According to ML-r²SCAN with HSE06 band edges, a vacancy on the hydrogen sublattice in Mg₂(BO₃)H in Pnma, #62 (remark: further charges may be stable) has a transition level above valence band (0/-1) of 4.3 eV.
According to ML-r2SCAN, an Ir₃Fe/amorphous Al₂O₃ gate stack (remark: a learned potential made the glass) has a unrelaxed work of separation of 1.6 J/m².
According to ML-r2SCAN, BaSrCr₄O₁₄ in R3, #146 (temperature: 300) has a mean lattice thermal conductivity with one isotope of each element at 300 K by the Boltzmann equation in r2SCAN of 0.7 W/(m K).
At the ML-r²SCAN+rVV10 on a learned potential's paths level, sulfur vacancy migration in dilanthanum trisulfide in C2/m, #12 (ion charge: -2, path: the easiest) shows a migration barrier of 1.0 eV.
At the ML-r2SCAN level, Pd₂MoAl in P2₁, #4 shows a plasma frequency of 2.9 eV.
At the ML model of a dielectric-dependent hybrid+SOC level, SrZrO3/SrZr0.75Ti0.25O3 on Sr0.5Pb0.5HfO3(001) (remark: this method failed a lab check) shows an electron barrier from the first layer into the second of -1.0 eV.
According to ML-r²SCAN+rVV10 with HSE06 band edges, selenium incorporated on the phosphorus sublattice in Ba₂In₅P₅ in Pnma, #62 (in the growth limit that most favours this defect) (remark: further charges may be stable) has a formation energy with Fermi level in mid gap of 1.1 eV.
According to ML-r²SCAN+D4, the (110) surface of NaBiCuSbS4 in Pmn21 has a surface energy of 0.4 J/m².
According to ML-r2SCAN, Tm₆MgBe₂Cu₆S₁₆(110) surface in Cc, #9 has a surface energy of 0.6 J/m².
At the ML-r2SCAN level, amorphous Si₀.₈₃La₀.₁₇O₁.₀₃₉N₀.₅₈₄ (remark: a learned potential made the glass) shows a formation energy of -2.3 eV/atom.
At the ML-r2SCAN level, La₂MgVN(101) surface in P4/mmm, #123 shows a surface energy of 1.1 J/m².
At the ML-r²SCAN+rVV10 level, Sm₃CuSiS₇ in P6₃, #173 (at a temperature of 300 K) shows an isotopically pure lattice thermal conductivity of 2.9 W/(m K).